Calculated results with some random noise added

Calculations on the complex formed by substitutional In on the Cd site and H in an interstitial position in CdTe with approximate DFT-HSE06 yield an association energy (In_Cd^1+ + H_i^1- → (In_Cd–H_i)^0, energy cost of separating the pair) of 0.79 eV. Calculations on the complex formed by a Ga substitutional and Fe in an interstitial position in Si with approximate DFT-HSE06 yield an association energy (Ga_Si^1- + Fe_i^1+ → (Ga_Si–Fe_i)^0, energy cost of separating the pair) of 0.92 eV. With approximate DFT-HSE06, we obtain for the complex formed by a missing Hf atom and H in an interstitial position in m-HfO2 (remark: the host may rearrange around v_Hf–H_i(0); the host may rearrange around v_Hf(-1)) an association energy (V_Hf^1- + H_i^1+ → (V_Hf–H_i)^0, energy cost of separating the pair) of 1.65 eV. Calculations on the complex formed by substitutional Hf on the Al site and substitutional Mg on the Al site in alpha-Al2O3 with approximate DFT-HSE06 yield an association energy (neutral pair from neutral constituents, energy cost of separating the pair) of 6.77 eV. With approximate DFT-HSE06, we obtain for the complex formed by substitutional Ga on the Hf site and substitutional Ga on the Hf site in ordered Hf0.5Zr0.5O2 in Pc, monoclinic (an ordered alloy) (remark: the host may rearrange around Ga_Hf–Ga_Hf(0)) an association energy (neutral pair from neutral constituents, energy cost of separating the pair) of 1.72 eV. With approximate DFT-HSE06, we obtain for S on Ge's site next to S on Ge's site in diamond-cubic Ge in Fd-3m an association energy (S_Ge^1+ + S_Ge^1+ → (S_Ge–S_Ge)^2+, energy cost of separating the pair) of 1.94 eV. With approximate DFT-HSE06, we obtain for Ag on Zn's site next to Cl on S's site in zinc-blende ZnS in F-43m an association energy (Ag_Zn^1- + Cl_S^1+ → (Ag_Zn–Cl_S)^0, energy cost of separating the pair) of 0.37 eV. With approximate DFT-HSE06, we obtain for the complex formed by substitutional F on the C site and substitutional P on the Si site in 4H-SiC an association energy (F_C^0 + P_Si^1+ → (F_C–P_Si)^1+, energy cost of separating the pair) of 1.87 eV. With approximate DFT-HSE06, we obtain for the complex formed by substitutional Ca on the Zr site and substitutional F on the O site in m-ZrO2 an association energy (Ca_Zr^2- + F_O^1+ → (Ca_Zr–F_O)^1-, energy cost of separating the pair) of 0.95 eV. Calculations on the complex formed by H in an interstitial position and O in an interstitial position in beta-Si3N4 with approximate DFT-HSE06 (remark: the host may rearrange around O_i(-2)) yield an association energy (H_i^1- + O_i^2- → (H_i–O_i)^3-, energy cost of separating the pair) of -0.54 eV. Calculations on the complex formed by substitutional N on the O site and substitutional S on the O site in ZnO with approximate DFT-HSE06 (remark: N_O–S_O can rearrange into a lower defect) yield an association energy (N_O^0 + S_O^0 → (N_O–S_O)^0, energy cost of separating the pair) of 0.18 eV. With approximate DFT-HSE06, we obtain for the complex formed by substitutional Mg on the Si site and Li in an interstitial position in alpha-quartz SiO2 in P3221, trigonal an association energy (Mg_Si^1- + Li_i^1+ → (Mg_Si–Li_i)^0, energy cost of separating the pair) of 1.91 eV. Calculations on the complex formed by substitutional Na on the Sn site and substitutional Na on the Sn site in alpha-SnO with approximate DFT-HSE06 yield an association energy (Na_Sn^1- + Na_Sn^1- → (Na_Sn–Na_Sn)^2-, energy cost of separating the pair) of -0.16 eV. Calculations on the complex formed by substitutional Si on the Ga site and substitutional Zn on the Ga site in GaP with approximate DFT-HSE06 yield an association energy (neutral pair from neutral constituents, energy cost of separating the pair) of 2.27 eV. Calculations on Li on Zn's site next to N on Se's site in zinc-blende ZnSe in F-43m with approximate DFT-HSE06 yield an association energy (Li_Zn^1- + N_Se^1- → (Li_Zn–N_Se)^2-, energy cost of separating the pair) of -0.35 eV. Calculations on the complex formed by substitutional Ca on the Ga site and substitutional Fe on the Ga site in GaN with approximate DFT-HSE06 yield an association energy (Ca_Ga^1+ + Fe_Ga^0 → (Ca_Ga–Fe_Ga)^1+, energy cost of separating the pair) of 0.63 eV. Calculations on the complex formed by substitutional Sn on the In site and substitutional Sn on the In site in InP with approximate DFT-HSE06 yield an association energy (Fermi level at the valence band maximum, energy cost of separating the pair) of -0.36 eV. With approximate DFT-HSE06, we obtain for the complex formed by substitutional Cu on the Ga site and substitutional Zn on the Ga site in GaAs an association energy (neutral pair from neutral constituents, energy cost of separating the pair) of 0.07 eV. With approximate DFT-HSE06, we obtain for the complex formed by substitutional Ti on the Ga site and an O interstitial in beta-Ga2O3 an association energy (Fermi level at the conduction band minimum, energy cost of separating the pair) of 0.89 eV. With approximate DFT-HSE06, we obtain for Be on C's site next to Ge on C's site in C in Fd-3m an association energy (Be_C^2- + Ge_C^0 → (Be_C–Ge_C)^2-, energy cost of separating the pair) of -1.14 eV. With approximate DFT-HSE06, we obtain for the complex formed by substitutional Al on the Y site and H in an interstitial position in C-type Y2O3 an association energy (Fermi level at the host's own trapped hole's level, energy cost of separating the pair) of -0.3 eV. Calculations on O on N's site next to interstitial H in Si2N2O in Cmc21 with approximate DFT-HSE06 (remark: O_N–H_i(+2) is lower with its parts further apart) yield an association energy (O_N^1+ + H_i^1+ → (O_N–H_i)^2+, energy cost of separating the pair) of -1.25 eV. With approximate DFT-HSE06, we obtain for N on O's site next to Zr on La's site in hexagonal La2O3 in P-3m1 an association energy (Fermi level in the middle of the gap, energy cost of separating the pair) of 0.57 eV. With approximate DFT-HSE06, we obtain for the complex formed by an O interstitial and an O interstitial in ZnGaInO4 in P2/m, monoclinic (an ordered alloy) an association energy (O_i^2- + O_i^0 → (O_i–O_i)^2-, energy cost of separating the pair) of 0.71 eV.